Estimated by a model fitted to DFT

{"formula": "monoclinic HfO2", "sg": "P21/c", "case": "vacancy of Hf next to interstitial Co", "xc": "surrogate HSE06 hybrid DFT", "pair binding energy (Fermi energy at mid-gap, positive = bound) [eV]": 4.14}
{"formula": "β-N4Si3", "case": "Si-on-N antisite defect adjacent to an Y atom occupying a Si lattice site", "xc": "ML-predicted HSE06 hybrid DFT", "pair binding energy (Si(N)[+1] + Y(Si)[−1] -> (Si(N)–Y(Si))[0], positive = bound) [eV]": 0.72}